Machine-learning estimates, not calculations

Task: estimate the surrogate r2SCAN+rVV10 result for P6/mmm VB2(10-11) on Pnma Ru2Si(100).
Answer: work of separation 4.22 J m⁻²